Surrogate-model predictions

Calculations on Pm-3m CoGa(110) on Cmcm ZrSi2(021) with estimated r²SCAN+rVV10 yield a W_sep of 3.01 J m-2.
With estimated r²SCAN+rVV10, we obtain for Gd2BiO2 (101) on La3TaO7 (110) (remark: this method failed a lab check: work of separation) a W_sep of 1.51 J m-2.
With estimated r²SCAN+rVV10, we obtain for SrHBr (001) on AgGaSe2 (101) a W_sep of 0.2 J m-2.
With estimated r²SCAN+rVV10, we obtain for Ni3P (100) on Te2SO7 (010) (remark: this method failed a lab check: work of separation) a W_sep of 0.59 J m-2.
Calculations on P63/mmc Pr(0001) on R-3m RbPrSe2(0001) with estimated r²SCAN+rVV10 (remark: this method failed a lab check: work of separation) yield a W_sep of 0.32 J m-2.
Calculations on Mo2N (101) on CrSi2 (10-10) with estimated r²SCAN+rVV10 (remark: this method failed a lab check: work of separation) yield a W_sep of 5.37 J m-2.
With estimated r²SCAN+rVV10, we obtain for SrCuAs (10-12) on NaBr (110) a W_sep of 0.81 J m-2.
With estimated r²SCAN+rVV10, we obtain for Ag (110) on Nb2Se9 (001) (remark: this method failed a lab check: work of separation) a W_sep of 0.83 J m-2.
Calculations on TiN (001) on top of V-terminated V3Si (001) with estimated r²SCAN+rVV10 (remark: this method has passed no lab check, and failed one on pairs that react) yield a W_sep of 2.79 J m-2.
With estimated r²SCAN+rVV10, we obtain for Ta2C (10-10) on Ru (0001) a W_sep of 6.01 J m-2.
Calculations on Ru4Si3 (001) on YZn (100) with estimated r²SCAN+rVV10 yield a W_sep of 3.36 J m-2.
Calculations on Pt (111) on BiOCl (001) with estimated r²SCAN+rVV10 (remark: this method failed a lab check: work of separation) yield a W_sep of 0.54 J m-2.
Calculations on LaRh2 (100) on YScO3 (100) with estimated r²SCAN+rVV10 (remark: this method failed a lab check: work of separation) yield a W_sep of 1.66 J m-2.
With estimated r²SCAN+rVV10, we obtain for BaTiF6 (01-12) on cubic CdS (110) a W_sep of 0.36 J m-2.
With estimated r²SCAN+rVV10, we obtain for P63/mmc Co(10-11) on Fm-3m MgO(100) (remark: this method failed a lab check: work of separation) a W_sep of 0.9 J m-2.
With estimated r²SCAN+rVV10, we obtain for Rb2HgO2 (001) on Sr3Ti2O7 (001) a W_sep of 0.66 J m-2.
With estimated r²SCAN+rVV10, we obtain for cubic ZrO2 (111) on RbLuSe2 (11-20) a W_sep of 0.84 J m-2.
With estimated r²SCAN+rVV10, we obtain for R-3m NaInS2(10-14) on Fd-3m Si(110) a W_sep of 1.07 J m-2.
With estimated r²SCAN+rVV10, we obtain for InTe (100) on Ho (10-11) a W_sep of 2.11 J m-2.
With estimated r²SCAN+rVV10, we obtain for ZnTe (110) on CdSnAs2 (101) a W_sep of 0.51 J m-2.
With estimated r²SCAN+rVV10, we obtain for GdTaO4 (001) on NaMgF3 (001) a W_sep of 1.27 J m-2.
Calculations on Nb3S4 (11-20) on Re (10-10) with estimated r²SCAN+rVV10 yield a W_sep of 2.5 J m-2.
With estimated r²SCAN+rVV10, we obtain for ZrGe2 (010) on YSi (010) a W_sep of 2.47 J m-2.
With estimated r²SCAN+rVV10, we obtain for Cu3TaTe4 (110) on AlInAs2 (112) [zincblende (110)] a W_sep of 0.7 J m-2.